## RaCsCl₃ in Pnma
ML-r2SCAN and r2SCAN+rVV10 results
static dielectric constant ε0: 6.7

## Ba₂SiSb₆ in C2/m
ML-r²SCAN results
ΔHf: -0.49 eV per atom

## Nb₄N₅ contact to SiGe(001)
ML-r2SCAN with HSE06 band edges results
remark: this method failed a lab check
Schottky barrier height for electrons: 0.84 eV

## tetragonal Na₂HgO₂(001)/cubic InAs(110), lattice match 3
ML-r2SCAN+rVV10 with HSE06 band edges results
VBO (Na₂HgO₂ − InAs): -0.34 eV

## CaNbRuO6 in P-31c
ML-r2SCAN and HSE06 results
ion-clamped dielectric constant: 5.01

## Fm-3m SrO(100) on Cmc21 Si2N2O(110)
ML-r2SCAN+rVV10 with HSE06 band edges results
VBO (SrO − Si₂N₂O): -0.25 eV

## Sc₁₁Y₄Si₂Te₄Se₁₀ in P4/mmm
ML-r²SCAN results
K0: 74 GPa

## Zr(SO4)(ReO3) in P-3
ML-HSE results
estimated electronic band gap: 2.55 eV

## ScCuSn2Pt in P21/m
ML-r²SCAN results
estimated electronic band gap: 0.00 eV

## a-Si₁₅.₂Sc₁₄.₈Al₁₁.₁O₃₇.₆N₂₁.₂
ML-HSE results
remark: a learned potential made the glass
estimated Eg including tail states: 4.10 eV

## Sn₃Pd₅Sr₂ in Ibam, (010) surface plane
an ML model of the study of adsorption in HSE06+D4 (starting from r2SCAN's structures) results
H* adsorption energy ΔE_ads (hybrid DFT, HSE06+D4): -0.49 eV

## Ga₃Pt₄TiSr₂ in P4̄m2
ML-r²SCAN results
bare plasma frequency ωpl: 2.82 eV

## Ti₈La in I4/mmm
ML-r²SCAN results
estimated electronic band gap: 0.00 eV

## Mo₂Ba₄Na₂O₁₁ in Amm2, (102) surface plane, from the bulk band edges
ML-r²SCAN results
ionisation energy: 4.59 eV

## Ag₂VO₆Nb in P1̄, Nb/V site exchange, charge: 0
ML-r²SCAN results
ΔE for site exchange of a nearby atom pair: 0.86 eV

## Cr(110) coating on RuO₂(100) (rutile structure)
ML-r2SCAN+rVV10 results
remark: this method failed a lab check
ideal work of separation: 4.37 J/m2